ML-r2SCAN predicts that the (001) surface of Li7AsN4 in P42/nmc has a predicted gap at face of 2.2 eV. ML-r2SCAN+rVV10 gives the (100) surface of Sb4H6O7Zn in P21 a predicted gap at face of 3.6 eV. ML-r2SCAN+rVV10 gives a (3 1 0)-oriented surface of monoclinic barium zinc selenide Ba2ZnSe3 in No. 9 a predicted gap at face of 2.1 eV. ML-r2SCAN+rVV10 predicts that a (0001)-oriented surface of trigonal SiSe2 in No. 164 has a predicted gap at face of 0.7 eV. ML-r2SCAN gives the (01-12) surface of Rb2CaP2O6 in R-3m a predicted gap at face of 4.0 eV. ML-r2SCAN gives the (001) surface of Zn3P2Se8 in P-4n2 a predicted gap at face of 1.5 eV. ML-r2SCAN+rVV10 predicts that a (0 0 1)-oriented surface of triclinic magnesium indium fluoride Mg3InF20 in No. 1 has a predicted gap at face of 1.3 eV. ML-r2SCAN gives the (010) surface of LuYO2(O2) in Cm a predicted gap at face of 3.1 eV. ML-r2SCAN gives a (01-12)-oriented surface of rhombohedral sodium manganese rhodium sulfide Na3MnRh3S8 in No. 166 a predicted gap at face of 0.4 eV. ML-r2SCAN+rVV10 predicts that a (1 0 0)-oriented surface of orthorhombic Sm2O2(TeO3) in No. 39 (remark: 4f levels left out) has a predicted gap at face of 3.4 eV. ML-r2SCAN+U predicts that the (100) surface of Mn10O11 in P-1 has a predicted gap at face of 0.8 eV. ML-r2SCAN gives a (0 1 0)-oriented surface of monoclinic Ba2LuZrHO5 in No. 8 a predicted gap at face of 3.1 eV. ML-r2SCAN gives a (0 0 1)-oriented surface of triclinic bismuth tungsten oxide Bi2W4O15 in No. 2 a predicted gap at face of 2.8 eV. ML-r2SCAN+rVV10 predicts that a (2 0 1)-oriented surface of orthorhombic barium aluminum arsenide Ba3AlAs3 in No. 64 has a predicted gap at face of 0.9 eV. ML-r2SCAN+rVV10 predicts that the (001) surface of B4H14CdSn4N2 in P21/c has a predicted gap at face of 2.3 eV. ML-r2SCAN predicts that a (10-10)-oriented surface of trigonal Ba2B2O5 in No. 156 has a predicted gap at face of 3.4 eV. ML-r2SCAN gives a (1 0 1)-oriented surface of tetragonal Ag2HgGeS4 in No. 121 a predicted gap at face of 0.5 eV. ML-r2SCAN+rVV10 gives a (1 3 0)-oriented surface of orthorhombic potassium zinc gallium phosphide K2Zn2Ga7P9 in No. 44 a predicted gap at face of 1.1 eV. ML-r2SCAN+rVV10 gives the (010) surface of CsTlBr4 in Pnna a predicted gap at face of 2.1 eV. ML-r2SCAN gives a (3 0 1)-oriented surface of monoclinic PrSbO4 in No. 15 (remark: 4f levels left out) a predicted gap at face of 3.0 eV. ML-r2SCAN gives a (1 1 0)-oriented surface of tetragonal Sr4AsNSe in No. 107 a predicted gap at face of 1.0 eV. ML-r2SCAN+U predicts that the (110) surface of MnCo2O4 in I41/a has a predicted gap at face of 1.0 eV. ML-r2SCAN predicts that the (20-1) surface of Ga4SnO8 in C2/m has a predicted gap at face of 1.9 eV. ML-r2SCAN gives a (0 0 1)-oriented surface of monoclinic VCl2·2H2O in No. 12 a predicted gap at face of 2.7 eV.